Read every value below as a machine-learned estimate of what the stated method would give, not as a calculation or measurement. Some random noise has been added.

The ML-estimated r2SCAN prediction for the separation energy per unit area (after relaxation, impurity kept on the side that minimizes the energy) of TiN(001) on Mo2C(111) (ζ-Fe2N structure) with C at 10.9 atoms per nm² where the two meet (remark: not checked against measurements) is 0.9 J/m2.
For baddeleyite-type HfO2(111) coated with Co(0001), with 8.2e14 F atoms per square centimetre at the boundary (remark: not checked against measurements), ML-estimated r2SCAN gives the film-substrate work of separation (including relaxation, with the impurity remaining on the surface where it is more stable) as 1.3 J/m2.
This section concerns a film of Cd(0001) on Al-ended 211 MAX-type Ti2AlN(0001) with Cl at 7.5 atoms per nm² at the interface (remark: not checked against measurements), whose relaxed separation work in ML-estimated r2SCAN is 0.2 J/m2.
For the Al3Sc(111)/anti-CdI2-type Ta2C(0001) stack with S at an areal density of 11.1 nm^-2 between the layers (remark: this method has passed no lab check, and failed one on pairs that react), we find the ML-estimated r2SCAN+rVV10 relaxed separation work to be about 1.3 J/m2.
The ML-estimated r2SCAN work of separation after relaxation for the Au(111)/C40-type TaSi2(11-21) junction incorporating a sheet density of 1.3e15 B atoms per cm² (remark: not checked against measurements) is 1.3 J/m2.
The ML-estimated r2SCAN+rVV10 prediction for the relaxed interfacial work of separation of HfN(001) (rock salt structure) coated with Sn(100), with a sheet density of 2.7e14 F atoms per cm² at the boundary (remark: this method has passed no lab check, and failed one on pairs that react) is about 1.00 J/m².
Question: For MoSi-ended Mo3Si(001) (A15 structure) covered first with a sheet density of 1.1e15 H atoms per cm² and then with Cu(111) (remark: not checked against measurements), what is the relaxed film-substrate work of separation in ML-estimated r2SCAN? Answer: about 1.6 J/m².
ML-estimated r2SCAN work of separation (relaxed separated slabs minus the joined interface, per unit area, with the impurity on its preferred side) for the W(110)/HfC(001) (rock salt structure) stack with N at 0.42 monolayer coverage between the layers (remark: not checked against measurements): 2.3 J/m2.
Note on an interface holding 11.0 atoms of F per square nanometre between Al(111) and molybdenum disilicide-type MoSi2(001) (remark: not checked against measurements): work of adhesion (energy per area to part the interface into relaxed surfaces, leaving the impurity where the energy is lower) with ML-estimated r2SCAN is 0.8 J/m².
Q: What is the ML-estimated r2SCAN+rVV10 relaxed work of adhesion for the Sb(0001)/RuB2(110) (ruthenium diboride structure) interface after the addition of Cl impurities at 9.9e14 cm⁻² (remark: this method has passed no lab check, and failed one on pairs that react)? A: 0.4 J/m².
The entry for the TiAl(101)/PtCoO2(01-12) (delafossite structure) interface after the addition of Cl at a dose of 1.0e15 cm^-2 (remark: not checked against measurements) records the ML-estimated r2SCAN separation energy per unit area (after relaxation, impurity kept on the side that minimizes the energy) as 0.1 J/m².
The table lists the ML-estimated r2SCAN relaxed separation work for TiB(210) (FeB structure) covered first with O at a coverage of 2/3 ML and then with NiAl(110) (remark: not checked against measurements) as 0.7 J/m².
Density functional theory with ML-estimated r2SCAN+rVV10 puts the work of separation for the Nb(110)/NbB(111) (CrB structure) stack with 0.94 ML of H between the layers (remark: this method has passed no lab check, and failed one on pairs that react) at 3.6 J/m2.
If ML-estimated r2SCAN+rVV10 is used for Ru(0001) bonded to Pd2Si(11-21) (Fe2P structure) with Mg at a dose of 5.6e14 cm^-2 in between (remark: this method has passed no lab check, and failed one on pairs that react), the resulting separation energy per unit area (after relaxation, impurity kept on the side that minimizes the energy) is 3.85 J/m².
